Machine-learning estimates, not calculations

{"formula": "MgCl2(0001)/BaSnF6(10-10)", "xc": "ML-estimated r²SCAN+rVV10", "work of separation [J/m²]": 0.2}